Calculated results with some random noise added

approximate DFT-r2SCAN run on zinc-blende SZn, Nᵢ migration, q=-1 finished: energy barrier for three-dimensional migration = 1.9 eV
approximate DFT-HSE06 run on MgO, Nᵢ migration, q=+1, unpaired electrons: 2 finished: energy barrier for three-dimensional migration = 2.5 eV
approximate DFT-r2SCAN run on AlN, aluminum-vacancy-assisted migration of aluminum-site calcium, q=-4 (remark: The guest and the vacancy have formal charges of one sign, so they may repel, and be kept together only by the definition) finished: barrier to migration along the (0 0 1) plane = 2.47 eV
approximate DFT-r2SCAN run on hexagonal BN, Sbᵢ migration, q=-1 (remark: The lowest form's or the saddle's largest moves, in the smaller cell and then in HSE06, add up to over 0.8 Å, so HSE06's value is less sure) finished: barrier to migration along the (0 0 1) plane = 0.16 eV
approximate DFT-r2SCAN run on α-quartz GeO₂, Ptᵢ migration, q=+2 finished: migration energy barrier along the [0 0 1] direction = 0.95 eV
approximate DFT-r2SCAN run on 3C-CSi, silicon-vacancy-assisted migration of silicon-site sulfur, q=+1, unpaired electrons: 1 finished: energy barrier for three-dimensional migration = 5.24 eV
approximate DFT-r2SCAN run on diamond-cubic C, interstitial vanadium diffusion, q=+1 finished: energy barrier for three-dimensional migration = 3.43 eV
approximate DFT-HSE06 run on Ge, germanium-vacancy-assisted migration of germanium-site carbon, q=-2 finished: energy barrier for three-dimensional migration = 2.68 eV
approximate DFT-r2SCAN run on SeZn, Snᵢ migration, q=0 finished: energy barrier for three-dimensional migration = 0.32 eV
approximate DFT-r2SCAN run on bixbyite O₃Sc₂, Gaᵢ migration, q=+3 finished: energy barrier for three-dimensional migration = 1.37 eV
approximate DFT-HSE06 run on bulk 2H-S₂W, Hᵢ migration, q=+1 finished: barrier to migration along the (0 0 1) plane = 0.42 eV
approximate DFT-r2SCAN run on rutile O₂Ti, Agᵢ migration, q=+2, unpaired electrons: 1 (remark: The test that the top is a first-order saddle didn't settle) finished: migration energy barrier along the [0 0 1] direction = 0.53 eV
approximate DFT-HSE06 run on BeO (P63mc), Ga migration by the interstitial mechanism, wurtzite, charge +1 finished: barrier to migration along the (0 0 1) plane = 1.48 eV
approximate DFT-r2SCAN run on AlAs (F-43m), Zr migration by the interstitial mechanism, zinc-blende, charge +1, unpaired electrons: 3 (remark: If the spin changes on the way, to 1 unpaired electrons, the barrier in r2SCAN could be as low as 1.82 eV) finished: energy barrier for three-dimensional migration = 2.16 eV
approximate DFT-r2SCAN run on bcc Ta, tantalum-vacancy-assisted migration of tantalum-site niobium finished: energy barrier for three-dimensional migration = 0.28 eV
approximate DFT-r2SCAN run on rhombohedral FOY, Heᵢ migration, q=0 finished: barrier to migration along the (0 0 1) plane = 1.3 eV
approximate DFT-r2SCAN run on GaN, Mnᵢ migration, q=+2, unpaired electrons: 5 finished: barrier to migration along the (0 0 1) plane = 1.79 eV
approximate DFT-r2SCAN run on rhombohedral AlLaO₃, Coᵢ migration, q=+1 (remark: At the highest saddle the closed shell isn't the lowest electronic state; If the spin changes on the way, to 2 unpaired electrons, the barrier in r2SCAN could be as low as 1.99 eV; If the spin changes on the way, to 2 unpaired electrons, the barrier in HSE06 could be as low as 1.74 eV) finished: migration energy barrier along the [1 2 1̄] direction = 2.59 eV
approximate DFT-HSE06 run on rhombohedral LiO₃Ta, interstitial vanadium diffusion, q=+2, unpaired electrons: 3 finished: energy barrier for three-dimensional migration = 2.43 eV
approximate DFT-r2SCAN run on OZn, oxygen-vacancy-assisted migration of oxygen-site carbon, q=0 finished: energy barrier for three-dimensional migration = 1.65 eV
approximate DFT-r2SCAN run on InGaZnO4 (P2/m), Al migration by the interstitial mechanism, ordered crystalline, charge +3 (remark: r2SCAN's barrier changed by +0.46 eV from the smaller supercell to the larger, so it may not be converged in the cell's size; In r2SCAN a form with the displaced host atom further from the guest, or the host further rearranged, lies up to 0.2 eV below the lowest compact form) finished: migration energy barrier along the [0 1 0] direction = 1.45 eV